Machine-learning estimates, not calculations

ML-estimated r2SCAN+rVV10 predicts that MAX-phase Ti2AlN(0001) covered by D022 NbGa3(001) has a work of separation W_sep of 4.43 J/m^2.